Output of a DFT surrogate for possibly hypothetical materials.

[ML-r2SCAN] Ta₅MgN₆(0001) slab (P6₃/mmc, no. 194): surface energy = 2.7 J/m²
[ML-r2SCAN] Mn2CoGaN (P4/mmm), (111) surface: surface energy = 1.5 J/m²
[ML-r2SCAN] Y₃LuO₆(3 1 1) slab (C2, no. 5): surface energy = 1.3 J/m²
[ML-PBEsol] Se₇In₃N₂(0 1 0) slab (Cmmm, no. 65): surface energy = 0.1 J/m²
[ML-r2SCAN] V₅GeCu₂(1 1 0) slab (I4/mcm, no. 140): surface energy = 2.2 J/m²
[ML-r2SCAN] Ga₄Ba₃Si₂(2 0 1) slab (C2, no. 5): surface energy = 0.7 J/m²
[ML-r2SCAN] RhTiSc(1 1 0) slab (P4/nmm, no. 129): surface energy = 1.6 J/m²
[ML-r2SCAN+rVV10] AISe(2 1 3) slab (I4̄2d, no. 122): surface energy = 0.5 J/m²